Estimated by a model fitted to DFT

| Compound | Theory | Remark | Work of separation W_sep [J/m2] |
|---|---|---|---|
| CoAl(110) covered by Hf2Te(001) | estimated r2SCAN+rVV10 | - | 1.82 |
| CuGaS2(110) covered by NiSb(10-10) | estimated r2SCAN+rVV10 | this method failed a lab check: work of separation | 0.88 |